ML estimates for materials that may not exist.

ML-r²SCAN gives a-HfO2 covered by ReRh (remark: a learned potential made the glass) a unrelaxed work of separation of 1.93 J/m².
ML-r²SCAN gives the tin hafnium oxide SnHfO4 (I41md, #109) a static dielectric constant of 17.5.
ML-r2SCAN+rVV10 with HSE06 band edges predicts that Cu (111) on GaAs (110) (remark: this method failed a lab check) has an electron barrier of 0.62 eV.
ML-r2SCAN+rVV10 gives melt-quenched amorphous Si0.81P0.11Y0.05Zn0.03Ox (remark: a learned potential made the glass) a formation energy of -2.90 eV/atom.
ML-r²SCAN gives BAs (001) covered by CuS2 an interface energy of -0.01 J/m².
ML-r²SCAN predicts that melt-quenched amorphous Hf0.61Se0.2S0.19 (remark: a learned potential made the glass) has a static dielectric constant of 18.1.
ML-r2SCAN+rVV10 predicts that hexagonal GaN (10-10) deposited on LiAlSi (100) (remark: this method failed a lab check) has a work of separation of 1.97 J/m².
ML-r2SCAN with HSE06 band edges predicts that interstitial N in CaNb2N4 (Cmcm) (remark: further charges may be stable) has a transition level above valence band (0/-1) of 0.86 eV.
ML-r2SCAN+rVV10 with HSE06 band edges gives NiTe2 (0001) on TiO2 (110) (P42/mnm), fit 4 (remark: this method failed a lab check) an electron barrier of 0.57 eV.
ML-r²SCAN gives the (221) surface of Ba13Rh2 (P-1) a work function of 2.32 eV.
ML-r²SCAN predicts that Rb3Cs5H8 (R-3m) (remark: without LO-TO splitting) has a highest zone-center phonon of 823 cm⁻¹.
ML-HSE gives ZnIrB4C16N16 (C2/m, #12) a predicted band gap of 2.72 eV.
ML-r2SCAN+D4 gives AlO(CO3) (Ama2) a shear modulus of 14.9 GPa.
ML-r2SCAN+rVV10 predicts that the cobalt zinc aluminum sulfide Co2ZnAlS4 (I-4, #82) has a formation energy of -0.80 eV per atom.
ML-r²SCAN gives the (010) facet of manganese strontium fluoride MnSrF6 (Cc, #9) an ionization energy of 9.17 eV.
ML-r²SCAN predicts that the titanium vanadium nitride Ti3V2N5 (P63/mmc, #194) has a bulk modulus of 278 GPa.
ML-r²SCAN predicts that N and Fe on each other's sites in Hf4FeN2 (Cmcm) (charge: 0) has an energy to exchange two nearby atoms of 3.43 eV.
ML-r2SCAN+rVV10 predicts that the barium neptunium oxide Ba2Np2O7 (Immm, #71) has a shear modulus of 51 GPa.
ML-r²SCAN gives Hf2VN3 (I4/mmm) a bulk modulus of 259 GPa.
ML-r2SCAN with HSE06's shift predicts that melt-quenched amorphous Te0.65S0.21Ge0.14 (remark: a learned potential made the glass; this method failed a lab check) has a predicted Tauc gap of 0.70 eV.
ML-r²SCAN predicts that a-Al2O3 covered by SiY (remark: a learned potential made the glass; this method failed a lab check) has an effective work function of 3.46 eV.
ML-r2SCAN+rVV10 gives Na2LiAsBr6 (R3, #146) a formation energy of -1.21 eV per atom.
ML-r²SCAN gives TiIr on InP(001) an interface energy of 0.42 J/m².
ML-r2SCAN+rVV10 gives C16H15N3O (Pmn21, #31) a hole mass of 7.4 m_e.
ML-r2SCAN+rVV10 predicts that SnGeSe4 (P-42c) has an electron effective mass of 0.28 electron masses.
ML-PBEsol + spin-orbit coupling gives intermetallic YMgSn2 (P4/nmm, #129) a phonon-limited resistivity at 300 K of 29.7 μΩ cm.
an ML model of the study of adsorption in HSE06+D4 (starting from r2SCAN's structures) predicts that the (101) facet of calcium cobalt arsenide CaCo2As2 (I4/mmm, #139) has an adsorption energy of O by HSE06+D4 of -0.30 eV.
ML-r2SCAN+rVV10 gives ScPtSb (100) deposited on SrHg (110) (remark: this method failed a lab check) a work of separation of 1.65 J/m².
ML-r2SCAN+rVV10 predicts that NbNTe (Pmmn) has a predicted band gap of 0.00 eV.
ML-r2SCAN with HSE06's shift predicts that melt-quenched amorphous Zr0.48Ta0.29Y0.23Ox (remark: a learned potential made the glass; this method failed a lab check) has a predicted Tauc gap of 4.95 eV.
ML-r²SCAN predicts that CsFeBS3 (Cmcm, #63) has an electron effective mass of 3.5 electron masses.
ML-r²SCAN gives Mn2NbFeNi2Pt6 (P1, #1) a predicted band gap of 0.00 eV.